// PdErP: ML-estimated lattice thermal conductivity is 4.60 W/(m K)
// tetragonal CuLaAs2 (P4/nmm): ML-estimated lattice thermal conductivity is 1.94 W/(m K)